Learned estimates of DFT results for materials that may not exist (not simulated directly)

[ML-r2SCAN+rVV10 with HSE06 band edges] monolayer SnO on MoSi2(110) (remark: this method failed a lab check): n-type SBH = 1.6 eV
[an ML model of a learned potential] (TiO2)0.524(Al2O3)0.19(SiO2)0.286 glass: mass per unit volume = 3.2 g/cc
[ML-r2SCAN, quasi-harmonic to first order] TlSbO4 [I41md]: direction-averaged linear expansion coefficient α_L(300 K) computed with the r2SCAN functional = 4 ×10⁻⁶ K⁻¹
[ML-r2SCAN+rVV10] amorphous Ni87P9B4 oxide (remark: a learned potential made the glass): density (d) = 5.1 g/cc
[ML-r2SCAN+rVV10 with HSE06 band edges] monolayer Bi2Te3 on In(101) (remark: this method failed a lab check): n-type SBH = -0.8 eV
[ML-DFT-HSE06] La2OS2(010) surface [#14], from the bulk band edges: ionisation energy = 5.7 eV
[ML-r2SCAN+rVV10 with HSE06 band edges] Pm-3m TmMg(100) on P21 AsS2(100) (remark: this method failed a lab check; 4f levels left out): n-type SBH = 1.0 eV
[ML-DFT (LDA)] GaIrNiBa(100) surface [#217]: WF = 3.0 eV
[an ML model of the study of adsorption in HSE06+D4 (starting from r2SCAN+rVV10's structures)] Gd4N2S3 [C2/m], (20-1) surface: ΔE_ads of S (HSE06-D4) = -0.6 eV
[ML-DFT-r2SCAN] PdSm2BaO5 [#62] (remark: without LO-TO splitting): top zone-centre optical mode = 653 1/cm
[ML-DFT-r2SCAN] amorphous Sb17Ag6Se77 (remark: a learned potential made the glass): static k value = 19
[ML-r2SCAN+rVV10] ScPO4(110) covered by Ag(111) (remark: this method failed a lab check): ideal work of separation = 0.5 J/m^2
[ML-r2SCAN+U] SnMnO4 [#13], temp. 300 K: k_L (no isotope scattering) = 22 W m⁻¹ K⁻¹
[ML-DFT-r2SCAN] Sn2Au6Ge [#12], neutral gold monovacancy, under gold-rich conditions: defect formation energy = 0.3 eV
[ML-DFT-r2SCAN] Ru9Ga12Nb6Ti2Zr5 [#123]: formation energy = -0.6 eV per atom
[ML-r2SCAN with HSE06 band edges] V3MgCaO2N5 [#14], magnesium-site iron (remark: further charges may be stable): transition level ε(+/0) measured from the VBM = 1.6 eV